| formula | space group | theory | remark | result |
|---|---|---|---|---|
| Cs$_2$CdZnP$_2$ | Ibam, orthorhombic | ML-r2SCAN+rVV10 | - | electron effective mass m* 0.31 m_0 |
| NaCl-type NaI(100)/tetragonal PbTiO$_3$(100) stack | - | ML-r2SCAN+rVV10 with HSE06 band edges | - | VBM of the film relative to the substrate 0.78 eV |
| I4/mmm KrF2(112) on I4/mmm Li2CN2(101) | - | ML-r2SCAN+rVV10 with HSE06 band edges | - | VBM of the film relative to the substrate -2.46 eV |
| Ce$_2$W$_3$O$_{12}$ | C2/c, monoclinic | ML-r2SCAN | - | electron effective mass m* 3.6 m_0 |
| W$_2$SnNiB$_2$ | Pmn2$_1$, orthorhombic | ML-r2SCAN | - | estimated bandgap energy 0.00 eV |
| TaV$_2$/ZnSe(001) Schottky junction | - | ML-r2SCAN with HSE06 band edges | this method failed a lab check | n-SBH 1.28 eV |
| Ta$_2$NbB$_2$ | Cmmm, orthorhombic | ML-r2SCAN | - | heat of formation -0.72 eV per atom |
| Sb2Te3 | Immm | ML-r2SCAN+rVV10 | - | modulus of elasticity in shear 19.3 GPa |
| Ta$_6$CrRh | I4/mmm, tetragonal | ML-r2SCAN | - | bulk modulus K 222 GPa |
| Sb(0001) on top of ZrO$_2$(101) (tetragonal zirconia structure) | - | ML-r2SCAN+rVV10 with HSE06 band edges | - | n-SBH 1.91 eV |
| (100)-oriented AgGaGeSe$_4$ surface | I$\bar{4}$, tetragonal | ML-r2SCAN+rVV10 | - | VBM depth below vacuum 5.94 eV |
| tetragonal Zr$_2$Ni(101) contact on corundum-type Cr$_2$O$_3$(0001) | - | ML-r2SCAN+rVV10 with HSE06 band edges | this method failed a lab check | n-SBH 1.31 eV |